Estimates for ideal, clean interfaces

crystal, method, work of separation W_sep [J/m^2]
monoclinic Ga2O3(100) grown on tetragonal ZnSnP2(101), estimated r²SCAN+rVV10, 0.57